Estimated by a model fitted to DFT

Calculations on Pt_i(+1) in Si3N4 (space group P63/m) (β-phase) with ML-estimated HSE06 yield a migration enthalpy of 0.53 eV. With ML-predicted r2SCAN, we obtain for diffusing Re interstitials in charge state 0 in bulk hexagonal BN a rate-limiting migration barrier of 0.49 eV. Calculations on a Ga_Zr substitution paired with a Zn atom occupying a Zr site in zircon, ZrSiO4 with estimated HSE06 yield a defect-pair binding energy for Ga_Zr(-1) + Zn_Zr(0) → Ga_Zr–Zn_Zr(-1) of 0.56 eV. Calculations on interstitial N atoms, q = +1 in bixbyite Y2O3 with estimated r2SCAN yield a migration barrier of 1.7 eV. With ML-estimated HSE06, we obtain for the first-neighbour pair formed by one Sn atom in place of a host Al atom and an interstitial Cr atom in wurtzite AlN (space group P63mc) (remark: shallow levels aren't counted) a transition level below conduction band (+4/+3) of 5.57 eV. Calculations on S occupying one As site next to O at an interstitial site in CuAu-I ordered InGaAs2 (space group P-4m2) (an ordered alloy) with ML-HSE06 yield a binding energy (positive if they attract) (S_As(+1) + O_i(0) → S_As–O_i(+1)) of 0.26 eV. With ML-r2SCAN, we obtain for W on interstitial sites [+4] in HfO2 (space group P21/c) (monoclinic) a migration enthalpy of 2.69 eV. With ML-HSE06, we obtain for interstitial Cr and Ag occupying one Si site side by side in diamond cubic Si (space group Fd-3m) a binding energy for Ag_Si(0) + Cr_i(+1) → Ag_Si–Cr_i(+1) of 1.03 eV. With surrogate HSE06, we obtain for As on Ga's site next to Y on Ga's site in wurtzite GaN (space group P63mc) a binding energy for all-neutral constituents of 0.34 eV. With ML-predicted HSE06, we obtain for Sr on interstitial sites, q = +2 in InGaZnO4 (ordered crystalline) a migration energy of 1.28 eV. Calculations on interstitially diffusing W in the +1 charge state in Ga2O3 (space group C2/m) (β-phase) with ML-r2SCAN yield an energy barrier for diffusion (excluding formation) of 0.95 eV. With ML-estimated HSE06, we obtain for S_i(+1) in diamond a migration barrier of 2.27 eV. With ML-estimated HSE06, we obtain for a nearest-neighbor pair of O in place of one C atom and In on the C site in 4H-SiC a stabilization energy of the pair in In_C(-1) + O_C(+2) → In_C–O_C(+1) of 1.73 eV. With estimated hybrid DFT (HSE06), we obtain for vanadium hopping between interstitial positions in garnet Al₅Y₃O₁₂ (q = +2) a migration barrier of 1.16 eV. Calculations on the Ag_Si substitutional defect adjacent to the H interstitial in alpha-quartz SiO2 (space group P3221) with estimated HSE06 yield a binding energy (positive if they attract) (Ag_Si(-1) + H_i(+1) → Ag_Si–H_i(0)) of 2.65 eV. With ML-HSE06, we obtain for Si(i) with charge -2 in YOF (space group R-3m) (rhombohedral) an energy barrier for diffusion (excluding formation) of 1.59 eV. Calculations on interstitial Fe immediately neighbouring a single O interstitial in alpha-Al2O3 (space group R-3c) with ML-HSE06 yield an energy lowering upon pairing, Fe_i(+1) + O_i(0) → Fe_i–O_i(+1) of 0.97 eV. Calculations on H_i(-1) in TiO2 (anatase) with estimated HSE06 yield an energy barrier for diffusion (excluding formation) of 0.77 eV. Calculations on vacancy-mediated Zr diffusion in ZnTe (space group F-43m) (zinc-blende, on Zn's site, paired with a vacancy of Zn, charge -2) with surrogate r2SCAN yield a rate-limiting migration barrier of 1.55 eV. Calculations on a complex of iodine on the fluorine site and a scandium atom occupying a calcium site in fluorite CaF2 with ML-estimated HSE06 (remark: shallow levels aren't counted) yield a CBM-referenced depth of ε(-1/-2) of 0.01 eV. Calculations on Re_N–V_N pair in TaN (WC-type) with ML-r2SCAN yield a migration energy of 4.89 eV. Calculations on the Na_Mg substitutional defect next to Cl at a site normally held by O in rock-salt MgO with ML-predicted HSE06 yield a stabilization energy of the pair in Cl_O(+1) + Na_Mg(0) → Cl_O–Na_Mg(+1) of 0.45 eV. Calculations on N in interstitial configuration [-1] in bixbyite In2O3 with ML-r2SCAN yield a hopping barrier for long-range diffusion of 1.78 eV. Calculations on substitutional Si on the Cd sublattice beside Mg replacing a Cd atom in zinc-blende CdTe with ML-estimated HSE06 yield a binding energy (positive if they attract) (Mg_Cd(0) + Si_Cd(+2) → Mg_Cd–Si_Cd(+2)) of 0.09 eV.